{"formula": "Fr₃LuF₆", "sg": "I4/m, #87", "xc": "ML-r2SCAN", "E_form [eV per atom]": -3.51}